Predictions of a model fitted to DFT for known or invented materials (not calculations)

When BiCu₃Fe₄O₁₂ (Im3̄, #204) is calculated with ML-r2SCAN+U, the distance to the next conduction band of its spin is 0.0 eV.
We ran ML-r2SCAN+U on Ce₄WO₁₀ (I4/m, #87) and found that its distance to the next conduction band of its spin is 0.0 eV.
When SrNiF4 (R-3m) is calculated with ML-r2SCAN+U+rVV10, the distance to the next conduction band of its spin is 0.1 eV.
We ran ML-r2SCAN+rVV10 on Os₂Te₄Cl₅ (P1, #1) and found that its distance to the next conduction band of its spin is 0.2 eV.
When TiV₆CuNiO₁₃ (P2₁, #4) is calculated with ML-r2SCAN+U, the distance to the next conduction band of its spin is 0.0 eV.
When SrNi₂(PO₄)₂ (R3̄, #148) is calculated with ML-r2SCAN+U, the distance to the next conduction band of its spin is 0.0 eV.
When Mn₂Al₂TeWO₁₈ (P1, #1) is calculated with ML-r2SCAN+rVV10, the distance to the next conduction band of its spin is 0.1 eV.
When BaCrTeO₆ (P3̄1c, #163) is calculated with ML-r²SCAN, the distance to the next conduction band of its spin is 0.0 eV.
When Ra₄MnFe₃O₁₀ (P2₁/c, #14) is calculated with ML-r2SCAN+U, the distance to the next conduction band of its spin is 0.1 eV.
When Rb₂Li₂USe₄ (C2/m, #12) is calculated with ML-r2SCAN+rVV10, the distance to the next conduction band of its spin is 0.1 eV.
We ran ML-r²SCAN on Ba₃BOs₃F₂₁ (P31m, #157) and found that its distance to the next conduction band of its spin is 0.0 eV.
When Mn₉Cd₄Ni₃Cl₃₂ (P6₃/m, #176) is calculated with ML-r2SCAN+U+rVV10, the distance to the next conduction band of its spin is 0.0 eV.
When CuFeP₂S₇ (P1, #1) is calculated with ML-r2SCAN+U, the distance to the next conduction band of its spin is 0.1 eV.
We ran ML-r2SCAN+U on NaSnFe₂(PO₄)₃ (C2/c, #15) and found that its distance to the next conduction band of its spin is 0.3 eV.
We ran ML-r2SCAN+rVV10 on CsSrUTe₃ (Cmcm, #63) and found that its distance to the next conduction band of its spin is 0.2 eV.
We ran ML-r2SCAN+U on Fe₄CoO₈ (C2/m, #12) and found that its distance to the next conduction band of its spin is 0.1 eV.
When SiRu₂O₆ (C2/m, #12) is calculated with ML-r2SCAN+U, the distance to the next conduction band of its spin is 0.1 eV.
We ran ML-r2SCAN+U on Sr₁₀Mn₇Te₆AsO₁₈ (Imma, #74) and found that its distance to the next conduction band of its spin is 0.1 eV.
When LiCo₂Mn₃O₈ (P1, #1) is calculated with ML-r2SCAN+U, the distance to the next conduction band of its spin is 0.1 eV.
We ran ML-r2SCAN+rVV10 on Cs₂Rb₆Li₈U₃PaS₁₆ (C2/m, #12) and found that its distance to the next conduction band of its spin is 0.0 eV.
We ran ML-r2SCAN+U on CaScPuO₆ (P3̄1c, #163) and found that its distance to the next conduction band of its spin is 0.0 eV.
When PbMnCl₄ (I4₁/amd, #141) is calculated with ML-r2SCAN+U+rVV10, the distance to the next conduction band of its spin is 0.1 eV.
We ran ML-r2SCAN+U on Th₇Mn₁₀As₃P₁₂O₄₂ (Pm, #6) and found that its distance to the next conduction band of its spin is 0.1 eV.
We ran ML-r2SCAN+U on Sr₄InFeTe₂P₄O₂₁ (P1̄, #2) and found that its distance to the next conduction band of its spin is 0.1 eV.